Estimates, from a fitted model

# ML-estimated work function φ [eV]
Rh₀.₀₅Re₀.₉₅ 5.18
Al₀.₀₃₃₅Ir₀.₆₃₆₅S₂ 5.30
Ge₀.₄Mg₁.₆P₀.₇₂Ir₅B₂ 4.70
BaP₂S₆ 4.80
BaFe1.89Co0.11As2 3.19
La₀.₅₅Sr₀.₄₅B₆ 2.62
La₀.₇₆Sr₀.₂₄MnO₃ 4.63
Sr₃S₇Ir₂F₂ (No. 15) 4.41
RbIr4O8 4.58
Ba₀.₅₇Sr₀.₄₃TiO₃ 4.33
FeEu 2.72
Ca5BaO6 3.12
Sb2C12Se2F21 5.71
NbTe 4.29
La₂B 2.57
La₀.₆₁Sr₀.₃₉B₆ 2.56
Ba₀.₈Eu₀.₂Ge₃Pt 3.65
PbBi1.19Sb0.81Te4 5.08
BaY₂MnSb₂Te₈ 4.70
Mg₃In₈Te₂Se₁₃ 5.21
ZrSn 4.05
Ce0.9Ca0.1B6.2 2.60
V₁₁Al₈ 4.30
LaB5.81Ga0.05 2.91
HoZnSiN3 4.69
Ta₀.₂₅Zr₀.₇₅C₀.₉₉₄ (No. 225) 3.75
KFeP (No. 129) 2.43
CuTi(PSe₃)₂ 5.40
Cu₅Pt₆ 5.27
Sr₂Co₁₂P₇ 3.72
Er2Se4O11 5.20
MoNd₂ 3.11